Estimated by a model fitted to DFT

| compound | space group | case | functional | result |
|---|---|---|---|---|
| wurtzite GaN | - | interstitial F atom with interstitial Ga as its nearest neighbour | ML-predicted HSE06 | stabilization energy of the pair in F_i(-1) + Ga_i(+3) → F_i–Ga_i(+2) 2.25 eV |
| β-Ga2O3 | C2/m | S in place of one O atom paired with interstitial C | surrogate HSE06 | defect-pair binding energy for S_O(0) + C_i(0) → S_O–C_i(0) 0.08 eV |